Surrogate-model predictions

* HfSi₂(111) (C49 structure)–Au(111) interface: surrogate r2SCAN+rVV10 (remark: this method has passed no lab check, and failed one on pairs that react) interface separation energy 2.29 J/m²
* ε-GaSe(0001) on a hexagonal ZnS(101̄0) substrate: surrogate r2SCAN+rVV10 work of separation per unit area 0.26 J/m²
* monoclinic Ga₄GeO₈(201̄) on a rhombohedral KNdTe₂(0001) substrate: surrogate r2SCAN+rVV10 work of separation per unit area 0.55 J/m²
* cubic ZrRu(110) on a cubic YIr₂(110) substrate: surrogate r2SCAN+rVV10 work of separation per unit area 4.16 J/m²
* Pm-3m HoTl(110) on P63/mmc La(0001): surrogate r2SCAN+rVV10 work of separation per unit area 1.96 J/m²
* Fm-3m ThP(100) on Fm-3m NaH(100): surrogate r2SCAN+rVV10 (remark: this method failed a lab check: work of separation) work of separation per unit area 0.51 J/m²
* orthorhombic Hf₃AlN(001) on a cubic V₃Si(111) substrate: surrogate r2SCAN+rVV10 work of separation per unit area 4.06 J/m²
* bcc K(110) on a rhombohedral Bi₂Te₂S(0001) substrate: surrogate r2SCAN+rVV10 (remark: this method failed a lab check: work of separation) work of separation per unit area 0.89 J/m²
* cubic TaN(100) on a cubic Cs₂TeBr₆(100) substrate: surrogate r2SCAN+rVV10 (remark: this method failed a lab check: work of separation) work of separation per unit area 0.34 J/m²
* cubic BaMoO₃(110) on an orthorhombic NbB(010) substrate: surrogate r2SCAN+rVV10 work of separation per unit area 2.89 J/m²
* P6/mmm MgB2(0001) on P-6m2 WC(10-11): surrogate r2SCAN+rVV10 work of separation per unit area 4.94 J/m²
* orthorhombic Ag₂O₃(010) on a tetragonal NiF₂(100) substrate: surrogate r2SCAN+rVV10 work of separation per unit area 0.77 J/m²
* NiAl(110) on SiC(10−10) (4H structure): surrogate r2SCAN+rVV10 (remark: this method failed its lab check) interface separation energy 2.55 J/m²
* cubic Ir(100) on a B2 TbMg(110) substrate: surrogate r2SCAN+rVV10 work of separation per unit area 4.58 J/m²
* cubic TiRu(100) on a fergusonite GdNbO₄(110) substrate: surrogate r2SCAN+rVV10 (remark: this method failed a lab check: work of separation) work of separation per unit area 2.35 J/m²
* Pm-3m ThTe(110) on P63/mmc BN(0001): surrogate r2SCAN+rVV10 (remark: this method failed a lab check: work of separation) work of separation per unit area 0.42 J/m²